Estimates, from a fitted model

Columns: ML-estimated Debye θ [kelvin]; ML-estimated bulk modulus K [GPa]; ML-estimated formation enthalpy [eV/atom]
Sr2CuTe0.56W0.44O6 = 396, 130, -2.31
EuTlAsS₃ (P2₁/c, No. 14) = 184, 28, -1.02
Fe₁.₈₁Co₀.₁₉P = 487, 170, -0.50
Ge₂PdPt = 283, 150, -0.48
AgNiC₂ = 351, 120, 0.37
Rb₅Se₃ (I4/mcm, No. 140) = 146, 18, -1.24
Ta₀.₈₉Zr₀.₁₁ = 244, 180, -0.03
SnZn₂ = 250, 57, -0.01
Cu₄AgTm = 274, 120, -0.23
Yb0.3Co4Bi0.58Sb11.42 = 290, 90, -0.19
In₃Eu = 180, 48, -0.49
Sr₃Ge₂Sb₄ = 214, 39, -0.72
CoNa₂Br₂Cl₂ = 198, 20, -1.51
Sr₄Se₃O = 252, 52, -2.46
In2O = 215, 45, -0.89
Ni₂.₈₈Co₀.₁₂N = 402, 220, -0.03
Mn₀.₉Pt₃.₁ (Pm3̄m, No. 221) = 273, 230, -0.35
Mo₃Re₂Ba₈O₂₄ = 277, 67, -2.65
EuLi₂As₂ = 285, 38, -1.01
I₃N = 102, 8, 0.35
IrRu = 454, 330, -0.04
PbMg = 139, 38, -0.18
Cu₄SnSr = 277, 77, -0.21
Mg₂SiPd₃ (P4₃32, No. 212) = 303, 130, -0.74
Sn₆Ti₆Y = 372, 100, -0.52
Ir0.98Ni0.02 = 405, 350, 0.03
PtPd₂Zr = 341, 210, -0.96
Nb₀.₆₃Zr₀.₃₇ = 203, 130, -0.05
Ti₀.₉₇Ni₀.₀₃O₂ = 737, 210, -3.22
Ir₀.₉Cu₀.₁ = 372, 320, 0.03
RbNi3S3 = 235, 42, -0.68
TiGePd2 (I4/mmm) = 231, 160, -0.67